Machine-learning estimates, not calculations

With ML-predicted r2SCAN+rVV10, we obtain for the Cu(111) (Fm-3m)/Mo(100) (Im-3m) interface a work of separation W_sep of 3.75 J/m^2.

Calculations on TiSi(110) covered by Mo(110) with ML-predicted r2SCAN+rVV10 (remark: this method has passed no lab check, and failed one on pairs that react) yield a work of separation W_sep of 3.87 J/m^2.

With ML-predicted r2SCAN+rVV10, we obtain for the SrNbO3(101) (Pnma)/ZrAl3(001) (I4/mmm) interface a work of separation W_sep of 2.51 J/m^2.

With ML-predicted r2SCAN+rVV10, we obtain for the Cu2CdSiTe4(103) (I-42m)/Cu2ZnSiS4(010) (Pmn21) interface a work of separation W_sep of 0.31 J/m^2.